amorphous Ho2O3 on Ge7Sn; ML-r2SCAN with hybrid band edges (remark: a learned potential made the glass; this method failed a lab check; 4f levels left out); conduction-band offset ΔE$_{c}$ (Ho$_{2}$O$_{3}$ relative to Ge$_{7}$Sn): 2.83 eV
ML WS$_{2}$ covered by a-Y$_{0.7}$Hf$_{0.3}$ON$_{0.43}$; ML-r2SCAN with hybrid band edges (remark: a learned potential made the glass; this method failed a lab check); conduction-band offset ΔE$_{c}$ (Y$_{0.7}$Hf$_{0.3}$O$_{1}$N$_{0.43}$ relative to WS$_{2}$): 2.56 eV
ML WSe$_{2}$ covered by a-Ga$_{0.7}$Y$_{0.3}$O$_{1.29}$N$_{0.14}$; ML-r2SCAN with hybrid band edges (remark: a learned potential made the glass; this method failed a lab check); conduction-band offset ΔE$_{c}$ (Ga$_{0.7}$Y$_{0.3}$O$_{1.29}$N$_{0.14}$ relative to WSe$_{2}$): 0.57 eV
amorphous Zr0.6La0.4O1.8 on monolayer MoS2; ML-r2SCAN with hybrid band edges (remark: a learned potential made the glass; this method failed a lab check); conduction-band offset ΔE$_{c}$ (Zr$_{0.6}$La$_{0.4}$O$_{1.8}$ relative to MoS$_{2}$): 3.05 eV
GaN covered by a-SmO$_{0.91}$N$_{0.39}$; ML-r2SCAN with hybrid band edges (remark: a learned potential made the glass; this method failed a lab check; 4f levels left out); conduction-band offset ΔE$_{c}$ (Sm$_{1}$O$_{0.91}$N$_{0.39}$ relative to GaN): 0.57 eV
Si covered by a-Ba$_{0.8}$Mg$_{0.2}$O; ML-r2SCAN with hybrid band edges (remark: a learned potential made the glass; this method failed a lab check); conduction-band offset ΔE$_{c}$ (Ba$_{0.8}$Mg$_{0.2}$O$_{1}$ relative to Si): 1.01 eV
ML MoSe$_{2}$ covered by a-Hf$_{2}$Sc$_{2}$O$_{7}$; ML-r2SCAN with hybrid band edges (remark: a learned potential made the glass; this method failed a lab check); conduction-band offset ΔE$_{c}$ (Hf$_{2}$Sc$_{2}$O$_{7}$ relative to MoSe$_{2}$): 2.18 eV
InAs covered by a-Sc$_{0.7}$In$_{0.3}$O$_{1.5}$; ML-r2SCAN with hybrid band edges (remark: a learned potential made the glass; this method failed a lab check); conduction-band offset ΔE$_{c}$ (Sc$_{0.7}$In$_{0.3}$O$_{1.5}$ relative to InAs): 2.27 eV
ML WSe$_{2}$ covered by a-ErNO$_{4}$; ML-r2SCAN with hybrid band edges (remark: a learned potential made the glass; this method failed a lab check; 4f levels left out); conduction-band offset ΔE$_{c}$ (ErNO$_{4}$ relative to WSe$_{2}$): 0.87 eV
amorphous Sc0.6Si0.4O1.46N0.16 on Ge; ML-r2SCAN with hybrid band edges (remark: a learned potential made the glass; this method failed a lab check); conduction-band offset ΔE$_{c}$ (Sc$_{0.6}$Si$_{0.4}$O$_{1.46}$N$_{0.16}$ relative to Ge): 3.05 eV
4H-SiC covered by a-Y$_{0.6}$Al$_{0.4}$O$_{1.5}$; ML-r2SCAN with hybrid band edges (remark: a learned potential made the glass; this method failed a lab check); conduction-band offset ΔE$_{c}$ (Y$_{0.6}$Al$_{0.4}$O$_{1.5}$ relative to 4H-SiC): 0.57 eV
GaN covered by a-BO$_{0.6}$P$_{0.6}$; ML-r2SCAN with hybrid band edges (remark: a learned potential made the glass; this method failed a lab check); conduction-band offset ΔE$_{c}$ (B$_{1}$O$_{0.6}$P$_{0.6}$ relative to GaN): 2.19 eV
4H-SiC covered by a-Ho$_{0.6}$P$_{0.4}$O$_{1.16}$N$_{0.5}$; ML-r2SCAN with hybrid band edges (remark: a learned potential made the glass; this method failed a lab check; 4f levels left out); conduction-band offset ΔE$_{c}$ (Ho$_{0.6}$P$_{0.4}$O$_{1.16}$N$_{0.5}$ relative to 4H-SiC): 1.51 eV
4H-SiC covered by a-Be$_{0.6}$In$_{0.4}$O$_{1.2}$; ML-r2SCAN with hybrid band edges (remark: a learned potential made the glass; this method failed a lab check); conduction-band offset ΔE$_{c}$ (Be$_{0.6}$In$_{0.4}$O$_{1.2}$ relative to 4H-SiC): -1.15 eV
In$_{2}$AsP covered by a-Al$_{0.5}$Hf$_{0.5}$O$_{1.27}$N$_{0.32}$; ML-r2SCAN with hybrid band edges (remark: a learned potential made the glass; this method failed a lab check); conduction-band offset ΔE$_{c}$ (Al$_{0.5}$Hf$_{0.5}$O$_{1.27}$N$_{0.32}$ relative to In$_{2}$AsP): 2.80 eV
4H-SiC covered by a-Y$_{0.9}$La$_{0.1}$O$_{1.5}$; ML-r2SCAN with hybrid band edges (remark: a learned potential made the glass; this method failed a lab check); conduction-band offset ΔE$_{c}$ (Y$_{0.9}$La$_{0.1}$O$_{1.5}$ relative to 4H-SiC): -0.14 eV
4H-SiC covered by a-GeO$_{2}$; ML-r2SCAN with hybrid band edges (remark: a learned potential made the glass; this method failed a lab check); conduction-band offset ΔE$_{c}$ (GeO$_{2}$ relative to 4H-SiC): 0.08 eV
ML MoS$_{2}$ covered by a-Al$_{0.9}$Ti$_{0.1}$Te$_{1.55}$; ML-r2SCAN with hybrid band edges (remark: a learned potential made the glass; this method failed a lab check); conduction-band offset ΔE$_{c}$ (Al$_{0.9}$Ti$_{0.1}$Te$_{1.55}$ relative to MoS$_{2}$): 1.60 eV
4H-SiC covered by a-La$_{0.9}$Ga$_{0.1}$O$_{1.5}$; ML-r2SCAN with hybrid band edges (remark: a learned potential made the glass; this method failed a lab check); conduction-band offset ΔE$_{c}$ (La$_{0.9}$Ga$_{0.1}$O$_{1.5}$ relative to 4H-SiC): 0.17 eV
AlGaAs$_{2}$ covered by a-In$_{0.8}$Si$_{0.2}$O$_{1.6}$; ML-r2SCAN with hybrid band edges (remark: a learned potential made the glass; this method failed a lab check); conduction-band offset ΔE$_{c}$ (In$_{0.8}$Si$_{0.2}$O$_{1.6}$ relative to AlGaAs$_{2}$): -1.36 eV
GaN covered by a-In$_{0.5}$Ta$_{0.5}$O$_{1.71}$N$_{0.19}$; ML-r2SCAN with hybrid band edges (remark: a learned potential made the glass; this method failed a lab check); conduction-band offset ΔE$_{c}$ (In$_{0.5}$Ta$_{0.5}$O$_{1.71}$N$_{0.19}$ relative to GaN): 0.22 eV
amorphous Dy0.7Y0.3O0.91N0.39 on GaN; ML-r2SCAN with hybrid band edges (remark: a learned potential made the glass; this method failed a lab check; 4f levels left out); conduction-band offset ΔE$_{c}$ (Dy$_{0.7}$Y$_{0.3}$O$_{0.91}$N$_{0.39}$ relative to GaN): 0.80 eV
4H-SiC covered by a-Ca$_{0.8}$Al$_{0.2}$O$_{1.1}$; ML-r2SCAN with hybrid band edges (remark: a learned potential made the glass; this method failed a lab check); conduction-band offset ΔE$_{c}$ (Ca$_{0.8}$Al$_{0.2}$O$_{1.1}$ relative to 4H-SiC): -0.15 eV
Si covered by a-LuTaO$_{4}$; ML-r2SCAN with hybrid band edges (remark: a learned potential made the glass; this method failed a lab check); conduction-band offset ΔE$_{c}$ (LuTaO$_{4}$ relative to Si): 1.17 eV